Surrogate-model predictions

According to surrogate r²SCAN+rVV10, the Fm-3m K2Te(111)/Pca2_1 ZrO2(210) interface has an ideal work of separation (W_sep) of 0.83 J/m2.

According to surrogate r²SCAN+rVV10, the Pm-3m YbIn(110)/Fm-3m PbS(110) interface (remark: this method failed a lab check: work of separation) has an ideal work of separation (W_sep) of 1.5 J/m2.

At the surrogate r²SCAN+rVV10 level, the Fd-3m HfMo2(110)/P-3m1 Sb2Te(0001) interface shows an ideal work of separation (W_sep) of 2.64 J/m2.

At the surrogate r²SCAN+rVV10 level, the P6/mmm TaB2(0001)/P-31c Ti3O(10-11) interface shows an ideal work of separation (W_sep) of 6.23 J/m2.

According to surrogate r²SCAN+rVV10, P63/mmc Ti(0001) on Pm-3m LaSn3(100) has an ideal work of separation (W_sep) of 3.01 J/m2.

According to surrogate r²SCAN+rVV10, the Fm-3m ScSb(100)/Pnnm FeP2(101) interface (remark: this method failed a lab check: work of separation) has an ideal work of separation (W_sep) of 1.8 J/m2.

According to surrogate r²SCAN+rVV10, the I4/mcm Zr2Ni(110)/P6_3mc Ru7B3(11-20) interface has an ideal work of separation (W_sep) of 5.39 J/m2.

At the surrogate r²SCAN+rVV10 level, the Fm-3m Ag(110)/Fm-3m KF(100) interface (remark: this method failed a lab check: work of separation) shows an ideal work of separation (W_sep) of 0.34 J/m2.

According to surrogate r²SCAN+rVV10, the P4/nmm CuMnAs(001)/Fd-3m LaRh2(110) interface has an ideal work of separation (W_sep) of 3.21 J/m2.

At the surrogate r²SCAN+rVV10 level, the Fm-3m Co2MnSi(110)/Fm-3m Li2S(110) interface (remark: this method failed a lab check: work of separation) shows an ideal work of separation (W_sep) of 1.26 J/m2.

According to surrogate r²SCAN+rVV10, Fm-3m NbC(100) on C2/m Ni3Sn4(20-1) has an ideal work of separation (W_sep) of 1.67 J/m2.

At the surrogate r²SCAN+rVV10 level, the P6/mmm LaCu2(10-10)/P6/mmm YB2(10-10) interface shows an ideal work of separation (W_sep) of 3.94 J/m2.